# Values estimated by a neural network (not calculations)

Calculations on BaLa3Ga12 [P4/mmm] with ML-r2SCAN meta-GGA yield a luminous transmittance of a 10 nm thick film of 17.5 %.
With ML-r2SCAN meta-GGA, we obtain for La3AgZn8 [R3m] a luminous transmittance of a 10 nm thick film of 18.5 %.
With ML-r2SCAN meta-GGA, we obtain for LaSn2Zn4 [I4/mmm] a luminous transmittance of a 10 nm thick film of 15.7 %.
Calculations on Ti3VPt12 [P4/mmm] with ML-r2SCAN meta-GGA yield a luminous transmittance of a 10 nm thick film of 9.4 %.
Calculations on TbPd4Ru [F-43m] with ML-r2SCAN meta-GGA yield a luminous transmittance of a 10 nm thick film of 20.1 %.
With ML-r2SCAN meta-GGA, we obtain for Ba2Ir3Cs4Ga [P-4m2] a luminous transmittance of a 10 nm thick film of 40.5 %.
Calculations on Ba3Sr5Sc7Cu7Pt7Rh7 [P4mm] with ML-r2SCAN meta-GGA yield a luminous transmittance of a 10 nm thick film of 31.6 %.
With ML-r2SCAN meta-GGA, we obtain for Zr14Sc8AlGa5Cu7 [I-4m2] a luminous transmittance of a 10 nm thick film of 25.1 %.
With ML-r2SCAN meta-GGA, we obtain for Zr6AuAs [P-1] a luminous transmittance of a 10 nm thick film of 21.4 %.
With ML-r2SCAN meta-GGA, we obtain for Mo4Al3Bi [Pm] a luminous transmittance of a 10 nm thick film of 19.6 %.
With ML-r2SCAN meta-GGA, we obtain for Ca2Zn3Sn2 [R-3m] a luminous transmittance of a 10 nm thick film of 16.9 %.
Calculations on YGeTe2Ru [P-3m1] with ML-r2SCAN+rVV10 yield a luminous transmittance of a 10 nm thick film of 32.6 %.
With ML-r2SCAN meta-GGA, we obtain for Mg3Au2Zn9 [Immm] a luminous transmittance of a 10 nm thick film of 18.6 %.
With ML-r2SCAN meta-GGA, we obtain for Mg2AgN [R3m] a luminous transmittance of a 10 nm thick film of 45.6 %.
Calculations on RhGe3B2 [P1] with ML-r2SCAN meta-GGA yield a luminous transmittance of a 10 nm thick film of 24.5 %.
With ML-r2SCAN meta-GGA, we obtain for CuAgHg24 [Im-3] a luminous transmittance of a 10 nm thick film of 17.3 %.
Calculations on Nb3VMo4 [Pmmm] with ML-r2SCAN meta-GGA yield a luminous transmittance of a 10 nm thick film of 17.8 %.
With ML-r2SCAN meta-GGA, we obtain for CaZr3Co12 [P-3m1] a luminous transmittance of a 10 nm thick film of 19.0 %.
With ML-r2SCAN meta-GGA, we obtain for Mg2Mn9Rh3W [P63/mmc] a luminous transmittance of a 10 nm thick film of 18.1 %.
Calculations on CaNb2Co3 [P4/mmm] with ML-r2SCAN meta-GGA yield a luminous transmittance of a 10 nm thick film of 18.3 %.
With ML-r2SCAN meta-GGA, we obtain for Th12Ti6In5N11 [P63/mmc] a luminous transmittance of a 10 nm thick film of 24.9 %.
Calculations on Sr2Sb [I4/mmm] with ML-r2SCAN+rVV10 yield a luminous transmittance of a 10 nm thick film of 49.5 %.
With ML-r2SCAN meta-GGA, we obtain for Ti8BiMo2Pd [P6mm] a luminous transmittance of a 10 nm thick film of 18.2 %.
Calculations on La3Ag2Cr7 [R-3m] with ML-r2SCAN meta-GGA yield a luminous transmittance of a 10 nm thick film of 22.9 %.
Calculations on YbCuIn [P-62m] with ML-r2SCAN meta-GGA yield a luminous transmittance of a 10 nm thick film of 30.2 %.
Calculations on Pd6Cu5S [Immm] with ML-r2SCAN meta-GGA yield a luminous transmittance of a 10 nm thick film of 25.3 %.
Calculations on Sr2Mg8Ga6Ir3Pt2 [P1] with ML-r2SCAN meta-GGA yield a luminous transmittance of a 10 nm thick film of 31.1 %.
Calculations on Mg9Cu2Sn [P4/mmm] with ML-r2SCAN meta-GGA yield a luminous transmittance of a 10 nm thick film of 19.3 %.
With ML-r2SCAN meta-GGA, we obtain for Ca3TmLu3Al8GaCo3 [P-1] a luminous transmittance of a 10 nm thick film of 23.8 %.
With ML-r2SCAN meta-GGA, we obtain for Mg3Zn2Sn [Cmmm] a luminous transmittance of a 10 nm thick film of 17.2 %.
With ML-r2SCAN meta-GGA, we obtain for Sc5HfN6 [C2/m] a luminous transmittance of a 10 nm thick film of 84.5 %.
With ML-r2SCAN meta-GGA, we obtain for Sr2Ru2Ga3 [C2/m] a luminous transmittance of a 10 nm thick film of 35.9 %.